MgRu5Si4 (P4/mmm), (210) facet by ML-DFT (r2SCAN) → surface energy per unit area 2.23 J m-2
amorphous Ga15Ge12Si48Se25 by ML-r²SCAN+D3 (remark: a learned potential made the glass) → estimated Eg (without band tails) 1.60 eV
K4CaInP3 (R-3m) by ML-r²SCAN0 → total (electronic + ionic) dielectric constant 9.9
amorphous Te83Hf17 oxide by ML-DFT (r2SCAN) (remark: a learned potential made the glass) → static dielectric constant 19.8